Rough figures, taken from calculations and perturbed at random.

Checked the approximate DFT (r2SCAN) upper bound on the migration barrier (in all three dimensions) for diffusion of the La(Al)-Vac(Al) complex in aluminum nitride (AlN) (triply negative) and got about 3.7 eV.
In this work, the upper bound on the migration barrier (in all three dimensions) for vanadium migration by the vacancy mechanism in NiSi (Pnma, orthorhombic, on Ni's site, paired with a vacancy of Ni) (remark: The search reached its limit of time before it had tried every likely hop, so a lower path is likelier than usual) at the approximate DFT (r2SCAN) level is 2.59 eV.
The approximate DFT (r2SCAN) value of the upper bound on the migration barrier (in all three dimensions) for Mo interstitial migration in rhombohedral TaLiO3 (net charge +6) (remark: In r2SCAN the search met a form with two or more host atoms on other elements' sites, 2.7 eV under the path's top; The lowest form's or the saddle's largest moves, in the smaller cell and then in HSE06, add up to over 0.8 Å, so HSE06's value is less sure) is about 4.3 eV.
The upper bound on the migration barrier (in all three dimensions) for Ge interstitial migration in orthorhombic YF3 (net charge 0), according to approximate DFT (r2SCAN), is 0.6 eV.
The predicted upper bound on the migration barrier (in all three dimensions) for S migration by the interstitial mechanism in SiO2 (P3221, α-quartz, charge -2), using approximate DFT (r2SCAN), is about 0.18 eV.
Property: upper bound on the migration barrier (in all three dimensions); system: C interstitial migration in β-Ga2O3 (net charge 0); approximate DFT (r2SCAN) value: 2.64 eV.
For Ta interstitial migration in θ-Al2O3 (doubly positive, unpaired electrons: 1), we find the approximate DFT (r2SCAN) upper bound on the migration barrier (in all three dimensions) to be about 2.65 eV.
Density functional theory with approximate DFT (r2SCAN) puts the upper bound on the migration barrier (in all three dimensions) for diffusion of the As(N)-Vac(N) complex in β-Si3N4 (singly positive) at about 5.01 eV.
Note that the approximate DFT (r2SCAN) upper bound on the migration barrier (in all three dimensions) for Na interstitial migration in 4H-SiC (singly positive) is about 3.78 eV.
Property: upper bound on the migration barrier (in all three dimensions); system: F interstitial migration in β-Ga2O3 (singly negative); approximate DFT (r2SCAN) value: 1.31 eV.
With approximate DFT (r2SCAN), the upper bound on the migration barrier (in all three dimensions) for Be interstitial migration in zircon-type HfSiO4 (doubly positive) is 3.0 eV.
The value we adopt for the approximate DFT (r2SCAN) upper bound on the migration barrier (within the (1 0 0) plane) of C migration by the vacancy mechanism in Si2N2O (Cmc21, orthorhombic, on N's site, paired with a vacancy of N, charge 0) is about 5.41 eV.
Within approximate DFT (r2SCAN), the upper bound on the migration barrier (in all three dimensions) for W interstitial migration in polar orthorhombic HfO2 (doubly positive) comes to 3.99 eV.
For reference, the approximate DFT (r2SCAN) upper bound on the migration barrier (within the (2 0 -1) plane) for Mg interstitial migration in β-Ga2O3 (doubly positive) is about 1.19 eV.
The upper bound on the migration barrier (in all three dimensions) for C interstitial migration in hexagonal BN (doubly negative), according to approximate DFT (r2SCAN), is 2.50 eV.
